Zr2CrIn [No. 225] by ML-r2SCAN → reflectivity at 650 nm 52.3 %